Surrogate-model predictions

[ML-r2SCAN] SiO2 [P3221], Fe migration by the interstitial mechanism, α-quartz, charge +3: migration barrier = 0.24 eV
[ML-estimated r2SCAN] magnesium monoxide, migration of the Cl interstitial, -1 charge state: migration barrier = 1.46 eV
[ML-predicted HSE06] GaN [P63mc], Br migration by the vacancy mechanism, wurtzite, on N's site, paired with a vacancy of N, charge -1: migration barrier = 4.41 eV
[surrogate HSE06] gallium sesquioxide [C2/m], migration of the Cr interstitial, β-phase, +1 charge state: migration barrier = 0.4 eV